Output of a DFT surrogate:

formula  functional  remark  predicted Tauc gap [eV]
a-(Nb2O5)0.429(MgO)0.329(SiO2)0.243  ML-r2SCAN with HSE06's shift  a learned potential made the glass; this method failed a lab check  4.38